# Estimates from a network trained on simulations (not simulated directly)

[ML-r2SCAN meta-GGA] Sr3In8Co3 (C2/m): density of electronic states at εF = 0.455 per eV per atom
[ML-r2SCAN meta-GGA] La4Ti15Ga5Pd2Ru4 (P-4m2): density of electronic states at εF = 0.82 per eV per atom
[ML-r2SCAN meta-GGA] Ac2Ni2BRh4 (I4/mmm): density of electronic states at εF = 0.606 per eV per atom
[ML-r2SCAN meta-GGA] Sr2Pt3Mg (P6_3/mmc): density of electronic states at εF = 0.434 per eV per atom
[ML-r2SCAN meta-GGA] Zr2ScMnZn8 (I4mm): density of electronic states at εF = 0.454 per eV per atom
[ML-r2SCAN meta-GGA] AlInSbO6 (P4_2nm): density of electronic states at εF = 0.389 per eV per atom
[ML-r2SCAN meta-GGA] HoHf2Ga11 (R-3): density of electronic states at εF = 0.307 per eV per atom
[ML-r2SCAN meta-GGA] Si3VCu12 (P4/mmm): density of electronic states at εF = 0.341 per eV per atom
[ML-r2SCAN meta-GGA] Nb4InSi (P4/mmm): density of electronic states at εF = 0.628 per eV per atom
[ML-r2SCAN meta-GGA] SrAlZn4Ni2 (P3m1): density of electronic states at εF = 0.446 per eV per atom
[ML-r2SCAN meta-GGA] YNiIr2Al4 (R-3m): density of electronic states at εF = 0.415 per eV per atom
[ML-r2SCAN meta-GGA] YbBe13Fe2Ni2Ir (R3m): density of electronic states at εF = 0.395 per eV per atom
[ML-r2SCAN meta-GGA] BaAl2 (I4_1/amd): density of electronic states at εF = 0.517 per eV per atom
[ML-r2SCAN+U] AgMn3(BO3)4 (R32): density of electronic states at εF = 0.127 per eV per atom
[ML-r2SCAN meta-GGA] MgInPd2 (P4/mmm): density of electronic states at εF = 0.335 per eV per atom
[ML-r2SCAN meta-GGA] CsK2Zn3In3Ga3 (P2_1/m): density of electronic states at εF = 0.274 per eV per atom
[ML-r2SCAN meta-GGA] La2Ni5Ir5 (Pmmm): density of electronic states at εF = 0.80 per eV per atom
[ML-r2SCAN meta-GGA] La2Mg3In4Al (P-4m2): density of electronic states at εF = 0.278 per eV per atom
[ML-r2SCAN meta-GGA] K2SrCaAg (P4/mmm): density of electronic states at εF = 0.74 per eV per atom
[ML-r2SCAN meta-GGA] La3Mn16Fe8 (P-6m2): density of electronic states at εF = 0.673 per eV per atom
[ML-r2SCAN meta-GGA] Be2NbB6 (P2/m): density of electronic states at εF = 0.152 per eV per atom
[ML-r2SCAN meta-GGA] ScTeIn4 (Cmcm): density of electronic states at εF = 0.397 per eV per atom
[ML-r2SCAN meta-GGA] Ca2IrFeN (P4/mmm): density of electronic states at εF = 0.221 per eV per atom
[ML-r2SCAN meta-GGA] Y2LuZrSe3 (R3m): density of electronic states at εF = 0.400 per eV per atom